Rough figures, taken from calculations and perturbed at random.

Method: approximate r²SCAN; property: partitioning energy (bulk Si0.75Ge0.25 minus bulk Si); structure: the Si0.75Ge0.25/Si(110) heterojunction with As on an interfacial Ge or Si site (2D concentration of 1.19×10¹⁴ atoms per cm²) (remark: the alloy is an ordered stand-in); value: 0.0 eV.
The value we adopt for the approximate HSE pair binding energy for Nb_Hf¹⁺ + N_i²⁺ ⇌ (Nb_Hf–N_i)³⁺ (positive means attraction) of Nb on Hf's site next to interstitial N in monoclinic HfO2 (P21/c) (remark: Nb_Hf–N_i can rearrange into a lower defect; N_i can rearrange into a lower defect) is about 0.1 eV.
Here the VBO (GaO2H relative to YTaO4) for YTaO4 (010) with a GaO2H (100) overlayer is given by approximate r2SCAN+rVV10 with HSE06 band edges as -0.77 eV.
If you need the energy of segregation to the interface from within GaSb for substitutional P on the Sb site at the InAs/GaSb(001) interface (2D concentration of 0.66×10¹⁴ atoms per cm²), approximate r²SCAN gives about -0.15 eV.
With approximate r2SCAN+rVV10 with HSE06 band edges, the VBO (SrO relative to ZnSe) for Fm-3m SrO(100) on F-43m ZnSe(100) is about -1.65 eV.
For the CBO (Ag2SiO3 relative to K2PtCl4) of K2PtCl4 (001) with an Ag2SiO3 (001) overlayer, approximate r2SCAN+rVV10 with HSE06 band edges yields about -0.47 eV.
With the approximate r2SCAN+rVV10 with HSE06 band edges functional, the VBO (MgV2O6 relative to C) for cubic C (111) with a MgV2O6 (001) overlayer works out to -1.6 eV.
If you need the pair binding energy for neutral pair from neutral constituents (positive means attraction) for the complex formed by a Sn dopant on a Ga site and a F dopant on an O site in β-Ga2O3, approximate HSE gives about 0.2 eV.
Here the barrier to migration along the (0 0 1) plane for Cr interstitial migration in hexagonal La2O3 (q = +3, unpaired electrons: 3) (remark: The lowest form's or the saddle's largest moves, in the smaller cell and then in HSE06, add up to over 0.8 Å, so HSE06's value is less sure) is given by approximate r²SCAN as 1.3 eV.
For reference, the approximate HSE E_CBM - E(1+/2+) for the complex formed by a Zr dopant on a Si site and a S dopant on an O site in quartz (SiO2) (P3221) (remark: the host may rearrange around S_O–Zr_Si(+2)) is 6.09 eV.
For GaP/Al0.3125Ga0.6875As0.25P0.75 on GaP(110), we find the approximate HSE06 with spin–orbit coupling VBO (GaP relative to Al0.3125Ga0.6875As0.25P0.75) to be about 0.0 eV.
For a Ta3Sn/AlN (10-10) stack (remark: this method failed its lab check), the Schottky barrier to the valence band at the approximate r2SCAN with HSE06 band edges level of theory is 3.02 eV.
As for V_Cd-mediated Si_Cd diffusion in CdTe (q = 0), the energy of the highest-lying transition state in which the impurity atom moves with approximate HSE comes out at about 2.06 eV.
For reference, the approximate HSE dopant segregation energy (interface minus Si bulk) for the Na interstitial at the interface between Si0.5Ge0.5 and the Si(110) substrate (2D concentration of 1.19×10¹⁴ atoms per cm²) (remark: the alloy is an ordered stand-in) is -0.3 eV.
